Surrogate-model predictions

When a film of LaS(100) on ZrB12(100) is calculated with ML-estimated r2SCAN+rVV10, the interfacial work of separation is 2.07 J/m².